Surrogate-model predictions

compound	method	work per unit area to separate the interface into two free surfaces [J/m²]
SrNbO3(100)/Co2FeAl(110) junction	estimated r²SCAN+rVV10	2.78